compound, symmetry, system, functional, remark, result
La2YCo, Pnma, -, ML-r2SCAN, -, transverse sound speed 1.6 km/s
amorphous Se55H24N21 (2.341 g/cc), -, -, ML-r²SCAN with HSE06's shift, a learned potential made the glass; this method failed a lab check, refractive index at 633 nm 2.51
tetragonal RaIF, P4/nmm, 300 K, ML-r²SCAN+rVV10, -, median lifetime (heat carriers) 9 ps
triclinic Cr4OF11, P1, -, ML-r²SCAN+U, -, Debye temperature of the mean phonon frequency 650 K